Learned estimates of DFT results for possibly hypothetical materials (not first-principles results):

## Cs2BrClF8 [P-31m]
ML-r²SCAN results
mh*: 16 m₀

## BaSr3U2Cu4S10 [P-1], (001) surface
ML-r2SCAN+rVV10 results
surface energy σ: 0.7 J m-2

## TiSc2Na3S6 [C2/m], (20-3)-oriented surface
ML-r²SCAN results
surface energy σ: 0.5 J m-2

## Hg4Nb3Sc3N4 [C2/m]
ML-HSE results
estimated energy band gap: 0.0 eV

## MgNi5As4 [P-1]
ML-GW (G0W0@r2SCAN) results
estimated energy band gap: 0.4 eV

## AuBiPb3S5 [R3m]
ML-r²SCAN results
electronic part of the relative permittivity at the r²SCAN level: 12

## amorphous Hf53Zr28La19 oxynitride with 34% N
ML-r2SCAN+rVV10 results
remark: a learned potential made the glass
Young's modulus: 133 GPa

## R-3m SnSb2Te4(0001) on P63/mmc LaSeF(10-10)
ML-r2SCAN+rVV10 with HSE06 band edges results
VBO (film relative to the substrate): 0.6 eV